A fitted model's guesses for materials that may not exist

Calculations on KMg2N2Na in P4mm with ML-DFT-HSE06 yield an estimated E_g of 2.20 eV.
With ML-r²SCAN+U, we obtain for O8Ra3V2 in R-3m a shear elastic modulus of 31.5 GPa.
Calculations on MgSr4Te5 in R-3m with ML-r²SCAN+rVV10 yield a m_h* of 0.73 mₑ.
With ML-DFT-r2SCAN, we obtain for H2O12Sr3Ta4 in R-3m an ε_elec from r2SCAN of 4.53.
Calculations on migration of the silicon vacancy in SiZr in Pnma (path: the easiest) with ML-r²SCAN on a learned potential's paths yield a migration barrier E_m of 0.93 eV.
Calculations on Nb(110) bonded to LiNbO3(11−20) (lithium niobate type) with ML-r²SCAN+rVV10 with HSE06 band edges yield a Schottky barrier Φ_n of 0.76 eV.
Calculations on Pnma Sb2Se3(101) on I4/mcm LaS2(112) with ML-r²SCAN+rVV10 with HSE06 band edges yield a hole barrier from Sb2Se3 into LaS2 of -0.56 eV.
Calculations on the InxGa1−xAs (x = 0.6875)/InP1−xSbx (x = 0.375) heterojunction on a (001) InP substrate with ML-HSE06 with spin–orbit coupling (remark: this method failed a lab check) yield a hole barrier from In0.6875Ga0.3125As into InP0.625Sb0.375 of -0.36 eV.
Calculations on Se8Te5 in C2/m with ML-DFT-r2SCAN yield a plasma frequency of 1.01 eV.
With ML-DFT-r2SCAN, we obtain for a (010)-oriented surface of PdSiZr in Pnma an E_vac − E_F of 4.16 eV.
With ML-r²SCAN+rVV10 with HSE06 band edges, we obtain for I4/mcm Nb5Ge3(211) on Fd-3m ZnAl2O4(110) (remark: this method failed a lab check) a Schottky barrier Φ_n of 2.28 eV.
Calculations on a (001)-oriented surface of Ba2CdGeS4 in C2/m (from the bulk band edges) with ML-DFT-r2SCAN yield a VBM depth below vacuum of 4.55 eV.
With ML-r²SCAN with HSE06 band edges, we obtain for the GaN(000-1)–CuAl2 interface (remark: this method failed a lab check) a Schottky barrier Φ_n of 0.45 eV.
With ML-DFT-r2SCAN, we obtain for La2NaO6Sb in P21/c a shear elastic modulus of 54 GPa.
Calculations on Al(111) bonded to LaGaO3(010) (orthorhombic perovskite type) with ML-r²SCAN+rVV10 with HSE06 band edges yield a Schottky barrier Φ_n of 1.93 eV.
With ML-r²SCAN+rVV10, we obtain for AgMg(110) bonded to CaO(110) (rock salt type) (remark: this method failed a lab check) an ideal work of separation of 1.46 J m⁻².
With ML-r²SCAN+rVV10, we obtain for Fr2O3Zr in Pm a m_h* of 3.4 mₑ.
Calculations on a (01-12)-oriented surface of AsHgP in P3m1 with ML-DFT-r2SCAN yield a VBM depth below vacuum of 4.98 eV.
With ML-DFT-r2SCAN, we obtain for the (001) surface of Fe2Ni3Pd4 in C2/m a surface energy per unit area of 1.78 J m⁻².
With an ML model of the study of adsorption in HSE06+D4 (starting from r²SCAN's structures), we obtain for a (11-3)-oriented surface of Ag2Sb3Sr in C2/m a hydrogen adsorption energy E_ads at the HSE06-D4 level of 0.04 eV.
Calculations on a (22-1)-oriented surface of BiO8SbV2 in C2 with ML-DFT-r2SCAN yield a VBM depth below vacuum of 7.07 eV.
Calculations on the KTaxNb1−xO3 (x = 0.5)/NaTaO3 heterojunction on a (001) KNbO3 substrate with an ML model of a dielectric-dependent hybrid with spin–orbit coupling (remark: this method failed a lab check) yield a hole barrier from KTa0.5Nb0.5O3 into NaTaO3 of 0.10 eV.
With ML-DD-RSH-CAM, we obtain for praseodymium replacing barium in Ba2O5Y2 in C2/m (remark: further charges may be stable; 4f levels left out) a (+/0) thermodynamic transition level above the valence band edge of 5.50 eV.
Calculations on B3F3Li2O4 in P212121 with ML-DFT-r2SCAN yield a static dielectric constant of 4.18.